Machine-learning estimates, not calculations

The Zn_Ga-F_P complex in zincblende GaP was studied in surrogate hybrid DFT (HSE06), where its E_bind for (F_P-Zn_Ga)[0] from F_P[+1] + Zn_Ga[-1] (> 0 is attractive) equals 0.84 eV.
Hf on Sr's site next to N on O's site in tetragonal SrTiO3 (I4/mcm) was studied in ML-predicted hybrid DFT (HSE06), where its E_bind for (Hf_Sr-N_O)[0] from Hf_Sr[+1] + N_O[-1] (> 0 is attractive) equals 0.18 eV.
Within surrogate DFT (r2SCAN), Mg diffusing interstitially in 3C-SiC (F4̄3m) (charge state 0) is found to have a migration barrier of 2.04 eV.
Within surrogate hybrid DFT (HSE06), the Re_Mo-Hf_Mo complex in molybdenite (MoS₂) (P6₃/mmc) is found to have an E_bind for (Hf_Mo-Re_Mo)[-1] from Hf_Mo[-2] + Re_Mo[+1] (> 0 is attractive) of 0.9 eV.
The S_O-N_O complex in quartz-type GeO₂ was studied in ML-predicted hybrid DFT (HSE06), where its E_bind for (N_O-S_O)[+3] from N_O[+1] + S_O[+2] (> 0 is attractive) equals 1.27 eV.
Within ML-hybrid DFT (HSE06), the V_P-Cu_In complex in zincblende InP is found to have an E_bind for neutral defects (> 0 is attractive) of 2.34 eV.
The Hᵢ-In_Zr complex in monoclinic ZrO₂ (P2₁/c) was studied in surrogate hybrid DFT (HSE06) (remark: shallow levels aren't counted), where its (0/-2) thermodynamic transition level below the conduction band edge equals 0.94 eV.
Within surrogate hybrid DFT (HSE06), the P_O-Al_Ti complex in anatase TiO₂ is found to have an E_bind for neutral defects (> 0 is attractive) of 2.53 eV.